Learned estimates of DFT results for possibly hypothetical materials

La3Sn2Se in Immm
functional: ML-r²SCAN+rVV10
free-carrier plasma frequency: 2.69 eV